sodium nickel tungsten oxide (Na₂NiW₂O₈) (space group P1̄) by ML-r2SCAN+U shifted to the HSE06 gap -> long-wavelength index of refraction 2.0
intermetallic ScMgGa₃ (space group Cmcm) by ML-r²SCAN -> ρ0λ product 17 ×10⁻¹⁶ Ω m²